Machine-learning estimates for known or invented materials:

Q: What does ML-r²SCAN give for PtSn4 on 3C-SiC(110)?
A: The areal energy density of the interface is 2.00 J/m².

Q: What does ML-r²SCAN give for a film of OsO2 on ZnO(0001)?
A: The areal energy density of the interface is 0.89 J/m².

Task: estimate the ML-r²SCAN result for ZrIr3 on Ge(111).
Answer: areal energy density of the interface 0.60 J/m²

Q: What does ML-r²SCAN give for a film of Ca2In on Cd2SeTe(001)?
A: The areal energy density of the interface is -2.33 J/m².

Task: estimate the ML-r²SCAN result for Ta2C on BP(110).
Answer: areal energy density of the interface 1.68 J/m²

Q: What does ML-r²SCAN give for Pd on AlN(10-10)?
A: The areal energy density of the interface is 2.01 J/m².

Task: estimate the ML-r²SCAN result for a film of VNi3 on H-terminated diamond(111).
Answer: areal energy density of the interface 1.46 J/m²

Task: estimate the ML-r²SCAN result for a film of Yb on CdS(10-10).
Answer: areal energy density of the interface -4.62 J/m²

Q: What does ML-r²SCAN give for a film of Ni3Sb on Si(110), with segregated Au?
A: The areal energy density of the interface is -0.12 J/m².

Q: What does ML-r²SCAN give for a film of TaPd3 on InAlP2(001)?
A: The areal energy density of the interface is 0.49 J/m².

Q: What does ML-r²SCAN give for ErH2 on ZnO(10-10)?
A: The areal energy density of the interface is -4.04 J/m².

Task: estimate the ML-r²SCAN result for a film of YTe on c-BN(001).
Answer: areal energy density of the interface 3.12 J/m²

Q: What does ML-r²SCAN give for a film of TaIr on AlP(110)?
A: The areal energy density of the interface is 1.14 J/m².

Q: What does ML-r²SCAN give for a film of YIr on Cd2SeTe(001)?
A: The areal energy density of the interface is -0.61 J/m².

Task: estimate the ML-r²SCAN result for a film of Ti3Cu4 on Ga2AsSb(110).
Answer: areal energy density of the interface -0.05 J/m²

Task: estimate the ML-r²SCAN result for a film of TiCo3 on Si(111).
Answer: areal energy density of the interface 0.10 J/m²

Task: estimate the ML-r²SCAN result for a film of NiP on Si(111), with segregated C.
Answer: areal energy density of the interface 1.09 J/m²

Q: What does ML-r²SCAN give for Lu3Si5 on 4H-SiC(0001)?
A: The areal energy density of the interface is 1.25 J/m².

Q: What does ML-r²SCAN give for a film of Hf on GaN(0001)?
A: The areal energy density of the interface is -3.62 J/m².

Task: estimate the ML-r²SCAN result for VZn3 on InAs(001).
Answer: areal energy density of the interface 0.81 J/m²

Q: What does ML-r²SCAN give for Hf3Si2 on InAlAs2(001)?
A: The areal energy density of the interface is 0.48 J/m².

Q: What does ML-r²SCAN give for a film of Tb on AlN(000-1)?
A: The areal energy density of the interface is 0.28 J/m².

Task: estimate the ML-r²SCAN result for ZrZn2 on GaP(001).
Answer: areal energy density of the interface 0.00 J/m²

Task: estimate the ML-r²SCAN result for Ru2P on β-Ga2O3(-201).
Answer: areal energy density of the interface 1.59 J/m²

Task: estimate the ML-r²SCAN result for Hf5Si3 on AlSb(001).
Answer: areal energy density of the interface 0.88 J/m²

Task: estimate the ML-r²SCAN result for Ni2Ga3 on 3C-SiC(110).
Answer: areal energy density of the interface 2.36 J/m²

Q: What does ML-r²SCAN give for TiGa3 on GaN(10-10)?
A: The areal energy density of the interface is 1.21 J/m².

Q: What does ML-r²SCAN give for a film of SrSi on GaN(000-1)?
A: The areal energy density of the interface is 0.86 J/m².

Task: estimate the ML-r²SCAN result for Nb2AlC on β-Ga2O3(100).
Answer: areal energy density of the interface -1.27 J/m²

Task: estimate the ML-r²SCAN result for a film of Au on GaN(0001).
Answer: areal energy density of the interface 1.16 J/m²

Q: What does ML-r²SCAN give for TiFe2Ga on AlN(10-10)?
A: The areal energy density of the interface is 2.13 J/m².

Task: estimate the ML-r²SCAN result for a film of Fe on ZnS(001).
Answer: areal energy density of the interface 3.34 J/m²